Approximate values: calculated results with some random noise added.

We report the approximate r2SCAN meta-GGA energy of segregation per defect for the Mo Σ9(114) GB + C (interstitial, site 1) as -2.58 eV.
Using approximate r2SCAN meta-GGA, we find that the energy of segregation per defect for a Σ13(510) GB in molybdenum with a substitutional sulfur solute at the expanded site is about -1.32 eV.
The approximate r2SCAN (VASP, on a learned potential's structure, cutoff ev: 450, mesh ang: 32, semicore: True) energy of segregation per defect for a Σ27(552) molybdenum grain boundary with sulfur replacing the host atom at the crowded site is about -2.64 eV.
In the case of the Mo Σ9(221) GB (model 2) with an interstitial S atom at position 1, the energy of segregation per defect from approximate r2SCAN meta-GGA is -2.7 eV.
For a Σ11(113) grain boundary in Ir with Si in hole 1, we find the approximate r2SCAN meta-GGA energy of segregation per defect to be -0.8 eV.
As for the Σ5(310) symmetric tilt grain boundary in Cu with O on the large-volume substitutional site, the energy of segregation per defect with approximate r2SCAN (VASP, on a learned potential's structure, cutoff ev: 450, mesh ang: 32) comes out at about -0.63 eV.
The approximate r2SCAN (Ansatz, on a learned potential's structure, grain ang: 16, mesh ang: 48, relaxed ang: 11) number for the energy of segregation per defect of the Ru (20-21) GB with S_i (site 1) + O_Ru (loose site) is -1.74 eV.
Estimated energy of segregation per defect for a Σ13(320) grain boundary in molybdenum with boron segregated to interstitial site 1 (approximate r2SCAN (VASP, on a learned potential's structure, coarse mesh)): -3.13 eV.
Approximate r2SCAN (Ansatz, relaxing) predicts the energy of segregation per defect for a Σ3(112) grain boundary in Mo with its tight atom taken out, in a 2-fold cell to be -0.70 eV.
The energy of segregation per defect that approximate r2SCAN (Ansatz, on a learned potential's structure, mesh ang: 32) assigns to the Ru(11-22) GB with C_i at site 2 and C_i at site 3 is -0.8 eV.
System: a (10-11) grain boundary in Ru with O in hole 2; functional: approximate r2SCAN (Ansatz, on a learned potential's structure, cutoff ev: 700, mesh ang: 32); energy of segregation per defect: -1.39 eV.
